# Surrogate-model predictions

Ca3Mg9Ga5P3S15 (P2/c) was studied in ML-r²SCAN, where its Debye temperature θD from the average phonon frequency equals 432 K.

GdPuFe2B5C (C2/m) was studied in ML-r²SCAN, where its crystallographic density Dx equals 8.65 g cm⁻³.

SrNd2O4 (Pnma) was studied in ML-r²SCAN, where its constant-volume specific heat (Cv, 298 K) equals 0.341 J/(g K).

Within ML-r2SCAN + SOC, Pb2KO2F (R-3m) is found to have a spin-splitting energy ΔE (CB) of 0.0 meV.

In6Au5P (Immm) was studied in ML-r²SCAN, where its ε″(633 nm) equals 22.3.

Within ML-r²SCAN, PdSnO (Pca2_1) is found to have a longitudinal sound velocity of 4.72 km s⁻¹.

Within ML-r²SCAN, Y3Rh2IrO9 (R3m) is found to have a universal anisotropy index A^U of 0.60.

Within ML-r2SCAN + SOC, Ca2SiF8 (C2/m) is found to have a spin-splitting energy ΔE (CB) of 0.0 meV.

ThC (Fm-3m) was studied in ML-r²SCAN, where its interband contribution to ε2 at 2 eV equals 10.5.

Within ML-r²SCAN, La2NdNi2PtO9 (Pnma) is found to have a stiffness matrix element C44 of 69.4 GPa.

V5GaC2 (Immm) was studied in ML-r²SCAN, where its interband ε2 averaged over 800–2500 nm equals 43.3.

Sr3Cd(SeO3)4 (P312) was studied in ML-r²SCAN, where its mh* (ab plane) equals 9.8 m0.